Surrogate-model predictions

TbMg(100) on top of cubic CuI(100) by surrogate r2SCAN+rVV10 (remark: this method failed a lab check: work of separation) → work per unit area to separate the interface into two free surfaces 1.96 J/m^2
P63/mmc Pt2B(0001) on P-3m1 Ho2O2Se(0001) by surrogate r2SCAN+rVV10 (remark: this method failed a lab check: work of separation) → work per unit area to separate the interface into two free surfaces 1.22 J/m^2
Ag(111) on top of NbSi2(10-11) by surrogate r2SCAN+rVV10 → work per unit area to separate the interface into two free surfaces 2.32 J/m^2
GaP(110) on top of SnTe(110) by surrogate r2SCAN+rVV10 → work per unit area to separate the interface into two free surfaces 0.45 J/m^2
P-31m Ta2N(10-10) on P-43m Cu3VS4(110) by surrogate r2SCAN+rVV10 (remark: this method failed a lab check: work of separation) → work per unit area to separate the interface into two free surfaces 2.15 J/m^2
Pm-3m LuMg(110) on Fm-3m PbF2(111) by surrogate r2SCAN+rVV10 (remark: this method failed a lab check: work of separation) → work per unit area to separate the interface into two free surfaces 2.24 J/m^2
CoPt(100) on top of Se(10-10) by surrogate r2SCAN+rVV10 (remark: this method failed a lab check: work of separation) → work per unit area to separate the interface into two free surfaces 2.53 J/m^2
Sn(110) on top of PaAs(100) by surrogate r2SCAN+rVV10 → work per unit area to separate the interface into two free surfaces 1.36 J/m^2